formula & theory & mass density (ρ) [g/cm^3] \\
\hline
glassy Si$_{20}$As$_{8}$Sb$_{10}$Te$_{51}$Au$_{11}$ & an ML model of a learned potential & 5.07 \\
glassy Te$_{0.8}$Ta$_{0.12}$Ti$_{0.08}$O$_{1.052}$N$_{0.672}$ & an ML model of a learned potential & 5.04 \\
glassy 68.4SiO$_{2}$-23.7La$_{2}$O$_{3}$-7.9Ta$_{2}$O$_{5}$ (mol%) & an ML model of a learned potential & 4.55 \\
glassy Sb$_{24}$Si$_{14}$Ga$_{5}$S$_{51}$Se$_{6}$ & an ML model of a learned potential & 3.32 \\
amorphous Al59Si41 oxynitride with 18% N & an ML model of a learned potential & 2.75 \\
amorphous Ge27Si17Sb7S30Te19 & an ML model of a learned potential & 3.62 \\
amorphous Ga41Sb30Te29 & an ML model of a learned potential & 5.38 \\
glassy Ge$_{23}$Ga$_{15}$Te$_{47}$Se$_{15}$ & an ML model of a learned potential & 5.13 \\